Estimates for ideal, clean interfaces

Formula; Theory; Remark; Work of separation [J/m²]
orthorhombic perovskite-structured LaScO₃(010) with an Al(111) overlayer; ML-estimated r2SCAN+rVV10; this method failed a lab check: a work of adhesion's change between two substrates; 1.4
Yb(100) grown on TiGa₃(112); ML-estimated r2SCAN+rVV10; -; 2.1
MoGe₂(001) grown on AlAs(110); ML-estimated r2SCAN+rVV10; this method failed a lab check: work of separation; 1.7
RuTe₂(100) grown on tetragonal BaTiO₃(100); ML-estimated r2SCAN+rVV10; -; 0.5
Nb₆C₅(110) grown on TiSe(10-10); ML-estimated r2SCAN+rVV10; -; 2.2
RuSe₂(100) grown on Xe(110); ML-estimated r2SCAN+rVV10; -; 0.2
Pnnm Pd2B(101) on Im-3m Ta(110); ML-estimated r2SCAN+rVV10; -; 4.6
Pm-3m Ti3AlN(110) on Pm-3m CoGa(110); ML-estimated r2SCAN+rVV10; -; 4.2
Sr₂Ru₃O₁₀(100) grown on NdCd(110); ML-estimated r2SCAN+rVV10; -; 3.9
SrPd₂(110) grown on W₅Si₃(110); ML-estimated r2SCAN+rVV10; -; 3.1
I4/mcm Zr2Ni(110) on P63/mcm Ta5N6(0001); ML-estimated r2SCAN+rVV10; -; 4.8
Co₂MnSi(110) grown on PtSn(10-10); ML-estimated r2SCAN+rVV10; -; 2.6